Machine-learning estimates, not calculations

ML-HSE06 run on 4H-SiC, interstitial Ni atom next to an interstitial H atom (remark: shallow levels aren't counted) finished: trap depth Ec − Et (1+/1−) = 1.22 eV
ML-estimated HSE06 run on BN [F-43m], P on B's site next to Y on B's site (remark: shallow levels aren't counted) finished: trap depth Ec − Et (2+/0) = 1.57 eV